Neural-network predictions for materials that may not exist (not first-principles results).

1. P-4m2 InGaP2(112) [zincblende (110)] on R-3m RbDyO2(0001): ML-r2SCAN+rVV10 with HSE06 band edges (remark: 4f levels left out) valence band offset Ev(film) − Ev(substrate) -0.81 eV
2. AgK₂₆Sb₉ (P6₃/mcm): ML-r2SCAN+rVV10, quasi-harmonic to first order r²SCAN orientation-averaged coefficient of linear thermal expansion at 300 K 29.1 ppm/K
3. MgYZn₄ (Cmcm): ML-r2SCAN incompressibility 70 GPa
4. amorphous HfMgZrOx (Hf:Mg:Zr = 52:41:7): ML-r2SCAN+rVV10 (remark: a learned potential made the glass) mass density 7.22 g/cc
5. Cu2HgGeTeS3 (Cm), Co on Cu's site: an ML model of the study of a defect (r2SCAN, against HSE06's band edges) (remark: further charges may be stable) mid-gap defect formation energy in the most favourable chemical-potential limit 0.43 eV
6. O₄VY (I4₁/a), substitutional Cl impurity at the O site (Cl(O)): ML-r2SCAN with HSE06 band edges (remark: further charges may be stable) transition level ε(+/0) measured from the VBM 2.78 eV
7. ScZn2Si2 (C2/m), (100) surface: ML-RPBE DFT-RPBE adsorption energy E_ads of H -0.01 eV
8. B₂Ir₂Zn (103) surface (I4/mmm): an ML model of the study of adsorption in HSE06 (starting from r2SCAN's structures) DFT-HSE06 adsorption energy of atomic sulfur -1.36 eV
9. Cu₉Ni₉Sb₄V₂ (P4/mmm): ML-r2SCANh ΔEf -0.08 eV atom⁻¹
10. CaO₅Zn₄ (P3m1), substitutional Cl impurity at the O site (Cl(O)): ML-r2SCAN with HSE06 band edges (remark: further charges may be stable) transition level ε(+/0) measured from the VBM 2.51 eV
11. ordered K₃CdSn₃Sb₂.₅P₂.₅ (P2₁): ML-r2SCAN+rVV10 electron band mass 0.34 m₀
12. LiTa13O33 (C2/m): ML-r2SCAN electronic contribution to the dielectric constant from r2SCAN 4.65
13. BaCuSi (C2/m): ML-r2SCAN ΔEf -0.34 eV atom⁻¹
14. GaN/MgBeO₂ interface: ML-r2SCAN with hybrid band edges (remark: a learned potential made the glass; this method failed a lab check) conduction band offset (insulator relative to the semiconductor) 1.87 eV
15. interface between Au(111) and BeO(11−20): ML-r2SCAN+rVV10 with HSE06 band edges Schottky barrier height for electrons 5.69 eV
16. Co5Se4 (P21/c), Co and Se on each other's sites, charge: 0: ML-r2SCAN close anti-site pair energy 4.20 eV